Rough figures, taken from calculations and perturbed at random.

In the case of a solid solution of scandium in palladium at a temperature of 900 K, the free energy change per solute atom on segregation from the bulk to grain boundaries from approximate DFT (r2SCAN) is about 0.04 eV.
For a solid solution of boron in iridium at a temperature of 650 K, the free energy change per solute atom on segregation from the bulk to grain boundaries at the approximate DFT (r2SCAN) level of theory is about -1.7 eV.
If you need the free energy change per solute atom on segregation from the bulk to grain boundaries for Bi in Au at 750 K, approximate DFT (r2SCAN) gives -0.6 eV.
For Sn in Ag at 500 K, the free energy change per solute atom on segregation from the bulk to grain boundaries at the approximate DFT (r2SCAN) level of theory is -0.2 eV.
With exchange and correlation described by approximate DFT (r2SCAN), the free energy change per solute atom on segregation from the bulk to grain boundaries for a solid solution of silver in copper at a temperature of 450 K is -0.49 eV.
Entry for In in Au at 550 K: approximate DFT (r2SCAN) free energy change per solute atom on segregation from the bulk to grain boundaries = about -0.02 eV.
Within approximate DFT (r2SCAN), the free energy change per solute atom on segregation from the bulk to grain boundaries for a solid solution of potassium in tungsten at a temperature of 700 K comes to about -2.2 eV.
The approximate DFT (r2SCAN) prediction for the free energy change per solute atom on segregation from the bulk to grain boundaries of Ca dissolved in Co (hcp) at 450 K is about -1.68 eV.
